ML-r2SCAN gives orthorhombic Al$_{4}$La$_{4}$MgO$_{15}$Ti (Cmmm) a predicted band-gap deformation potential dE_g/d ln V of -1.52 eV. ML-r2SCAN+U predicts that monoclinic GeLa$_{2}$NiO$_{6}$ (C2/m) has a predicted band-gap deformation potential dE_g/d ln V of -0.72 eV. ML-r2SCAN predicts that triclinic F$_{9}$K$_{3}$O$_{4}$Ra$_{4}$W (P$\bar{1}$) has a predicted band-gap deformation potential dE_g/d ln V of -0.38 eV. ML-r2SCAN+U gives Mn2GeF8 (C2/m) a predicted band-gap deformation potential dE_g/d ln V of 0.09 eV. ML-r2SCAN+rVV10 gives Ba4CaHgAs6 (Cmc21) a predicted band-gap deformation potential dE_g/d ln V of 0.38 eV. ML-r2SCAN predicts that orthorhombic Ag$_{2}$O$_{3}$Pt (Fddd) has a predicted band-gap deformation potential dE_g/d ln V of -1.32 eV. ML-r2SCAN predicts that monoclinic Ga$_{2}$MgO$_{6}$Te (C2/c) has a predicted band-gap deformation potential dE_g/d ln V of -1.89 eV. ML-r2SCAN gives orthorhombic AlAs$_{3}$Sr$_{3}$ (Cmce) a predicted band-gap deformation potential dE_g/d ln V of 1.14 eV. ML-r2SCAN+U predicts that rhombohedral FeHg$_{2}$NbO$_{6}$ (R3) has a predicted band-gap deformation potential dE_g/d ln V of -0.74 eV. ML-r2SCAN+rVV10 gives Ag2CdGeS4 (I-4) a predicted band-gap deformation potential dE_g/d ln V of -2.01 eV. ML-r2SCAN predicts that monoclinic O$_{5}$Pb$_{3}$Si (P2$_{1}$) has a predicted band-gap deformation potential dE_g/d ln V of 0.63 eV. ML-r2SCAN+U gives monoclinic Ca$_{2}$Ge$_{3}$O$_{8}$ (C2/m) a predicted band-gap deformation potential dE_g/d ln V of -7.22 eV. ML-r2SCAN gives rhombohedral BN$_{4}$PSi (R3) a predicted band-gap deformation potential dE_g/d ln V of -2.90 eV. ML-r2SCAN+U predicts that monoclinic CsGdO$_{7}$Si$_{2}$ (P2$_{1}$/c) has a predicted band-gap deformation potential dE_g/d ln V of -3.14 eV. ML-r2SCAN+U gives tetragonal Mg$_{4}$MnO$_{5}$ (I4/m) a predicted band-gap deformation potential dE_g/d ln V of -5.09 eV. ML-r2SCAN gives monoclinic Ga$_{3}$O$_{10}$Sc$_{3}$Zn (P2/m) a predicted band-gap deformation potential dE_g/d ln V of -3.62 eV. ML-r2SCAN+U gives monoclinic AlHO$_{5}$S (C2/c) a predicted band-gap deformation potential dE_g/d ln V of -6.49 eV. ML-r2SCAN+rVV10 predicts that monoclinic H$_{12}$C$_{16}$IN$_{4}$Cl (P2$_{1}$/c) has a predicted band-gap deformation potential dE_g/d ln V of 1.04 eV. ML-r2SCAN predicts that cubic CaF$_{6}$Sn (Fm$\bar{3}$m) has a predicted band-gap deformation potential dE_g/d ln V of -4.99 eV. ML-r2SCAN gives LiMg(SO4)F (P-1) a predicted band-gap deformation potential dE_g/d ln V of -6.36 eV. ML-r2SCAN+rVV10 predicts that monoclinic BiS$_{6}$Sc$_{2}$Tl$_{3}$ (C2/m) has a predicted band-gap deformation potential dE_g/d ln V of 3.06 eV. ML-r2SCAN+U predicts that rhombohedral Al$_{2}$NiO$_{6}$Pt (R$\bar{3}$) has a predicted band-gap deformation potential dE_g/d ln V of -2.46 eV. ML-r2SCAN predicts that monoclinic F$_{6}$FePdZn (C2/c) has a predicted band-gap deformation potential dE_g/d ln V of 0.92 eV. ML-r2SCAN+U predicts that monoclinic CrCu$_{4}$Hg$_{9}$O$_{19}$P$_{2}$ (Pc) has a predicted band-gap deformation potential dE_g/d ln V of 0.60 eV.